# Output of a DFT surrogate for known or invented materials

[ML-r²SCAN+rVV10 with HSE06 band edges] P63mc AlN(11-20) on I4/mmm SrO2(001): Ec(AlN) - Ec(SrO2) = 1.68 eV